ML-HSE06 hybrid DFT gives FrSb2S4 in P-4n2 a high-frequency dielectric constant ε_∞ of 6.09.
ML-r2SCAN+rVV10 with HSE06 band edges gives the P vacancy in K₂LiInP₂ in Cmce, No. 64 (in the growth that favours it most) (remark: further charges may be stable) a formation energy (E_F = E_g/2) of 1.01 eV.
ML-HSE06 hybrid DFT predicts that Hg-site Cu in HgCdTe₂ in P3m1, No. 156 (remark: further charges may be stable) has a (+1/0) CTL above the VBM of 0.01 eV.
ML-r2SCAN with HSE06's shift predicts that a-HfO₂-ZrO₂-BaO (molar ratio 71:21:8) (remark: a learned potential made the glass; this method failed a lab check) has an estimated E_g (Tauc) of 5.36 eV.
ML-HSE06 + SOC predicts that the junction between GaAsP (18.75% P) and Al₀.₅₆₂₅Ga₀.₄₃₇₅As₀.₆₈₇₅Sb₀.₃₁₂₅, (001) orientation, at the in-plane lattice constant of InP (remark: this method failed a lab check) has a valence band offset of GaAs₀.₈₁₂₅P₀.₁₈₇₅ with respect to Al₀.₅₆₂₅Ga₀.₄₃₇₅As₀.₆₈₇₅Sb₀.₃₁₂₅ of 0.09 eV.
ML-r2SCAN meta-GGA predicts that Y₃FePd₂ in P4/mmm, No. 123 has an estimated E_gap of 0.00 eV.
ML-r2SCAN meta-GGA predicts that the (10-10) surface of AlGeO₃ in P-31m, No. 162 (from the bulk band edges) has a VBM depth below vacuum of 6.94 eV.
an ML model of a dielectric-dependent hybrid + SOC gives the junction between Ca₀.₅Pb₀.₅GeO₃ and CaZr₀.₅Ti₀.₅O₃, (001) orientation, at the in-plane lattice constant of Ba₀.₅Pb₀.₅HfO₃ (remark: this method failed a lab check) a valence band offset of Ca₀.₅Pb₀.₅GeO₃ with respect to CaZr₀.₅Ti₀.₅O₃ of 0.96 eV.
ML-r2SCAN meta-GGA predicts that GdSiPN₄ in I-4, No. 82 has an effective mass of holes of 1.88 mₑ.
ML-HSE06 hybrid DFT predicts that antisite W on the Al sublattice in Al₂WO₅ in Pnnm, No. 58 (remark: further charges may be stable) has a (+1/0) CTL above the VBM of 1.38 eV.
ML-r2SCAN+rVV10 predicts that a-CaO-Sc₂O₃ (molar ratio 90.7:9.3) (remark: a learned potential made the glass) has a formation energy relative to the pure elements of -3.13 eV per atom.
ML-r2SCAN+rVV10 predicts that K₂TiAg₂Ge₄Te₉S₄ in P4₂/mcm, No. 132 (remark: without LO-TO splitting) has a highest optical phonon frequency at Γ of 401 cm^-1.
ML-r2SCAN+rVV10 predicts that SrLaAl₄Si₄ in Ia-3, No. 206 has a shear modulus G of 36.3 GPa.
ML-r2SCAN+rVV10 predicts that the (010) surface of Ti2NbPt in Ama2 has a vacuum work function of 3.95 eV.
ML-r2SCAN+U and HSE06 predicts that Cs₂YbGdCo₂O₆ in C2, No. 5 has a high-frequency dielectric constant ε_∞ of 3.67.
ML-r2SCAN on a learned potential's paths gives Hf migration by the interstitial mechanism in HfZrB4 in P6/mmm (path: the easiest) a diffusion energy barrier of 1.68 eV.